The following values are all machine-learning estimates of the named functional's results, rather than calculations or measurements. Some random noise has been added.

For the association energy for neutral pair from neutral constituents (energy released on pairing) for the iron-zinc pair (Fe<sub>Si</sub>–Zn<sub>Si</sub>) in zincblende GeSi (an ordered alloy), the ML-HSE06 value is about 0.4 eV.
For the interstitial-to-cluster binding energy for diamond cubic Si (Fd-3m) containing a single zirconium interstitial attached to the dopant-decorated vacancy Sb4V (remark: all defects neutral), the ML-HSE06 value is 1.65 eV.
The ML-r²SCAN+rVV10 functional places the relaxed work of adhesion for the RuAl (110)/Re-ended ReB2 (0001) boundary decorated with 9.8e14 sulfur atoms per square centimetre (remark: this method has passed no lab check, and failed one on pairs that react) at 1.9 J/m².
Estimated work of adhesion (energy per area to part the interface into relaxed surfaces, leaving the impurity where the energy is lower) for a film of RuAl (110) on SrHfO3 (001) with sulfur impurities at 7.4e14 cm⁻² at the interface (remark: not checked against measurements) (ML-r²SCAN): 0.29 J/m².
Result for zirconium at an interstitial site at the a-CaO/Si (001) interface (remark: an idealized interface; a learned potential made the glass), ML-r²SCAN level, energy of segregation (dopant at the optimal interface site minus dopant in the semiconductor): -4.2 eV.
The short answer is that the ML-r²SCAN+rVV10 relaxed adhesion energy (work per area to split the interface, minimized over which surface keeps the impurity) for a film of Au (001) on IrSi (011) with sulfur impurities at 1.0e15 cm⁻² at the interface (remark: this method has passed no lab check, and failed one on pairs that react) is 0.8 J/m².
Turning to the Al (111)-on-LaB6 (111) interface carrying an amount of chromium equivalent to 0.62 ML (remark: not checked against measurements), the ML-r²SCAN interfacial work of separation amounts to 2.7 J/m².
What does ML-r²SCAN give for the relaxed separation work (lower of the values for leaving the impurity on the film or on the substrate) of the NiAl (110)/MgF2 (100) interface after the addition of 0.50 ML of sulfur (remark: not checked against measurements)? 0.0 J/m².
Estimated interstitial trapping energy for interstitial sodium held at a cluster of one Bi substituted next to a vacancy in diamond cubic Si (Fd-3m) (remark: all defects neutral) (ML-HSE06): 1.9 eV.
If you need the interface segregation energy (lowest-energy interface site minus semiconductor bulk site) for a single nitrogen interstitial at the interface of C49-TiSi2 on Ge (111) (remark: an idealized interface), ML-r²SCAN gives about -2.89 eV.
The ML-HSE06 prediction for the binding energy (positive if they attract) (between neutral defects) of F on Ge's site next to interstitial Ta in diamond-cubic Ge (Fd-3m) is 2.5 eV.
Checked the ML-r²SCAN+rVV10 interfacial work of separation (both surfaces relaxed, impurity retained by the one that binds it more strongly) for Ru (0001)/MoO3 (100) with 1/3 ML of sulfur between film and substrate (remark: this method failed a lab check: a work of adhesion's change between two substrates) and got 0.4 J/m².
